Calculated results with some random noise added

## 4H-silicon carbide (P63mc), B-on-Si substitution paired with a vanadium-on-Si substitution
approximate HSE06 results
E_bind for (B_Si-vanadium_Si)⁰ formed from B_Si⁻¹ + vanadium_Si⁺¹ (positive if bound): 0.48 eV

## GaAs (F-43m), Ge migration by the vacancy mechanism, zinc-blende, on Ga's site, paired with a vacancy of Ga, charge -2
approximate r2SCAN results
energy barrier for diffusion (excluding formation) (in all three dimensions): 2.15 eV

## beta-Si3N4, one Ge atom in place of a host Si atom and a single P atom replacing Si on neighbouring sites
approximate HSE06 results
remark: Ge_Si–P_Si(-3) has rearranged away from the named sites; some electrons of Ge_Si–P_Si(-3) may be the host's own
pair binding energy at total charge -3: -0.88 eV

## bixbyite Y2O3, O_i interstitial beside Ge replacing an Y atom
approximate HSE06 results
remark: Ge_Y–O_i(-1) is lower with its parts further apart
location of ε(-1/-3) above the valence band edge: 4.26 eV

## wurtzite AlN (P63mc), Mg_Al substitutional defect next to Ge substituting for Al
approximate HSE06 results
E_C − ε(+1/0): 5.48 eV

## Al2O3 (R-3c), Ge_int in charge state 0, corundum
approximate r2SCAN results
long-range migration barrier (within the (0 0 1) plane): 1.74 eV

## sinoite (Si2N2O), complex of a B atom occupying a Si site and the N vacancy
approximate HSE06 results
remark: B_Si–v_N can rearrange into a lower defect; v_N(0) can rearrange into a lower defect; v_N can rearrange into a lower defect
binding energy of the neutral pair: 5.21 eV

## zinc-blende InP, P_In substitutional defect as a nearest neighbour of Be substituting for In
approximate HSE06 results
binding energy of the neutral pair: 1.4 eV